Machine-learning estimates, not calculations

## TiO2, Ta_Ti–V_Ti pair in charge state -3, rutile
estimated r2SCAN results
migration enthalpy: 2.55 eV

## Al2O3 (space group R-3c), interstitial Ni atoms, q = +1, corundum
ML-estimated r2SCAN results
energy barrier for diffusion (excluding formation): 2.07 eV

## Y3Al5O12, Cl_O–V_O pair carrying total charge +3, garnet
ML-predicted r2SCAN results
diffusion barrier: 1.83 eV

## WSe2, +2 state of mobile interstitial S, bulk 2H
ML-estimated r2SCAN results
migration energy: 1.09 eV

## cubic BN, Br(i) in charge state +3
ML-predicted r2SCAN results
activation energy for migration: 3.84 eV

## ZnTe (space group F-43m), Ga migration by the interstitial mechanism, zinc-blende, charge +3
estimated r2SCAN results
migration energy: 1.07 eV

## wurtzite AlN, Cd_Al bound to a nearest-neighbour Al vacancy, q = -4
ML-estimated r2SCAN results
kinetic barrier to long-range diffusion: 2.4 eV

## GeO2, W in interstitial configuration, q = +2, rutile
surrogate r2SCAN results
kinetic barrier to long-range diffusion: 2.05 eV

## β-Ga2O3, interstitial Cr atoms with charge +2
ML-predicted r2SCAN results
hopping barrier for long-range diffusion: 0.73 eV

## wurtzite GaN, As atom at an interstitial site in charge state +5
ML-predicted r2SCAN results
energy barrier for diffusion (excluding formation): 1.92 eV

## InP (space group F-43m), interstitial Ni diffusion, zinc-blende, charge 0
ML-r2SCAN results
kinetic barrier to long-range diffusion: 0.75 eV

## rock-salt TiC, vacancy-assisted Pd on Ti sites (with V_Ti)
ML-predicted r2SCAN results
migration barrier: 4.77 eV

## germanium, W_Ge–V_Ge complex [+1]
ML-r2SCAN results
hopping barrier for long-range diffusion: 1.66 eV

## BAs (space group F-43m), interstitial H atoms, q = +1, zinc-blende
ML-predicted HSE06 results
migration barrier: 0.77 eV

## tetragonal SrTiO3, interstitial Ni atoms in the +3 charge state
surrogate HSE06 results
migration barrier: 2.18 eV

## ZnO (space group P63mc), +2 state of mobile interstitial Sr, wurtzite
ML-r2SCAN results
kinetic barrier to long-range diffusion: 0.64 eV

## SnO2, Co interstitial carrying total charge +1, rutile
estimated r2SCAN results
migration enthalpy: 0.57 eV

## bixbyite Sc2O3, O-site C with an adjacent O vacancy, q = 0
ML-estimated HSE06 results
migration barrier: 1.89 eV

## WS2 (space group P63/mmc), Cd migration by the interstitial mechanism, bulk 2H, charge +2
ML-predicted r2SCAN results
migration barrier: 0.79 eV

## ZrO2 (space group P42/nmc), Fe_Zr + V_Zr complex with charge 0, tetragonal
ML-estimated HSE06 results
hopping barrier for long-range diffusion: 3.13 eV

## ZnS (space group F-43m), As migration by the interstitial mechanism, zinc-blende, charge +1
estimated HSE06 results
energy barrier for diffusion (excluding formation): 0.87 eV

## Si, Cl_i with charge -1, diamond-cubic
surrogate r2SCAN results
migration enthalpy: 1.29 eV

## SiC (space group P63mc), Co in interstitial configuration with charge -1, 4H
surrogate r2SCAN results
rate-limiting migration barrier: 1.87 eV

## In2O3 (space group Ia-3), Fe migration by the vacancy mechanism, bixbyite, on In's site, paired with a vacancy of In, charge -4
ML-r2SCAN results
kinetic barrier to long-range diffusion: 1.86 eV